ML-hybrid DFT (HSE06) gives the (0 0 1) facet of CsNa3TiO4 [No. 2] (from the bulk band edges) an ionization potential of 4.59 eV.
ML-hybrid DFT (HSE06) gives the (012) surface of La3AgIn2Se8 [Pmc21] (from the bulk band edges) an ionization potential of 5.84 eV.
ML-hybrid DFT (HSE06) gives the (001) surface of CsTe4Se2 [P1] (from the bulk band edges) an ionization potential of 4.57 eV.
ML-DFT (r2SCAN) predicts that the (001) surface of K4UO5 [I4/m] (from the bulk band edges) has an ionization potential of 3.32 eV.
ML-DFT (r2SCAN) predicts that the (001) surface of YGaO3 [Pnma] (from the bulk band edges) has an ionization potential of 6.38 eV.
ML-DFT (r2SCAN) predicts that the (0 0 1) facet of FrBH4 [No. 137] (from the bulk band edges) has an ionization potential of 6.33 eV.
ML-hybrid DFT (HSE06) predicts that the (1 1 0) facet of MnI2·2H2O [No. 12] (from the bulk band edges) has an ionization potential of 6.50 eV.
ML-r2SCAN+U predicts that the (1 1 -1) facet of Sr3NiYO6 [No. 15] (from the bulk band edges) has an ionization potential of 3.38 eV.
ML-hybrid DFT (HSE06) gives the (1 0 2) facet of MgHgBe2Se4 [No. 121] (from the bulk band edges) an ionization potential of 6.30 eV.
ML-DFT (r2SCAN) gives the (001) surface of NdY3S6 [P21/m] (from the bulk band edges) (remark: 4f levels left out) an ionization potential of 5.22 eV.
ML-DFT (r2SCAN) gives the (1 0 0) facet of SrInTaO5 [No. 15] (from the bulk band edges) an ionization potential of 6.50 eV.
ML-DFT (r2SCAN) predicts that the (0001) facet of Ca6Y2Se3O18 [No. 166] (from the bulk band edges) has an ionization potential of 5.12 eV.
ML-hybrid DFT (HSE06) gives the (1 1 -1) facet of Ca2V2O7(O2) [No. 15] (from the bulk band edges) an ionization potential of 7.56 eV.
ML-r2SCAN+rVV10 predicts that the (-1 1 1) facet of NiBi2F12 [No. 2] (from the bulk band edges) has an ionization potential of 10.43 eV.
ML-hybrid DFT (HSE06) gives the (11-20) facet of LiNbO3-type magnesium metasilicate (from the bulk band edges) an ionization potential of 8.95 eV.
ML-hybrid DFT (HSE06) predicts that the (11-20) facet of Sn6SiS8 [No. 186] (from the bulk band edges) has an ionization potential of 5.29 eV.